Estimates, from a fitted model

Columns: ML-estimated bulk modulus [GPa]; ML-estimated formation enthalpy [eV/at.]; ML-estimated linear thermal expansion coefficient [10⁻⁶/K]; ML-estimated Young modulus [gigapascals]; ML-estimated volume per atom [Å³ per atom]
Te0.41Se0.59: 18 -0.03 28.1 36 28.8
lanthanum palladium arsenide (LaPdAs): 90 -1.31 13.6 100 22.1
Y0.01Bi0.9Mg2.99Sb1.1: 42 -0.43 20.8 38 26.7
Tl4SiC4 [P63mc]: 54 0.65 13.4 63 19.69
NaCdCu2F7: 58 -2.23 16.2 67 12.36
Si(Mo3S4)2: 90 -0.76 11.9 90 17.96
Ba3AsP2: 37 -1.18 14.9 50 33.5
GdAs2O4: 59 -2.22 13.5 69 15.52